Estimates for ideal, clean interfaces

formula	functional	remark	work of separation [J/m²]
tetragonal AgAlS2 (110)/orthorhombic LaAsTe (001) interface	surrogate r²SCAN+rVV10	-	0.8
P63/mmc LiO(0001) on P63mc BeO(0001)B	surrogate r²SCAN+rVV10	-	1.6
hexagonal Sc5Ge3 (0001)/cubic AlAs (111)A interface	surrogate r²SCAN+rVV10	this method failed a lab check: work of separation	2.3
hexagonal HfB2 (0001)/orthorhombic ZnGeN2 (010) interface	surrogate r²SCAN+rVV10	this method failed a lab check: work of separation	3.9
hexagonal AlB2 (10-11)/tetragonal CdSnAs2 (110) interface	surrogate r²SCAN+rVV10	this method failed a lab check: work of separation	1.2
hexagonal Mg (10-10)/tetragonal BaTiO3 (110) interface	surrogate r²SCAN+rVV10	this method failed a lab check: work of separation	1.2
Fd-3m Lu2Ti2O7(100) on I4/mmm Sr4As2O(001)	surrogate r²SCAN+rVV10	-	0.9
Fm-3m Al(110) on P42/mnm IrO2(110)	surrogate r²SCAN+rVV10	-	3.6
Au (001) bonded to K-terminated KMgF3 (001)	surrogate r²SCAN+rVV10	this method failed a lab check: a work of adhesion's change between two substrates	0.4
tetragonal Nb3B2 (111)/zircon-type NbBO4 (110) interface	surrogate r²SCAN+rVV10	this method failed a lab check: work of separation	2.5
Ag (001) bonded to TiC (110)	surrogate r²SCAN+rVV10	this method has passed no lab check, and failed one on pairs that react	2.3
Fd-3m Ge(100) on I-42d ZnSiAs2(100)	surrogate r²SCAN+rVV10	-	1.5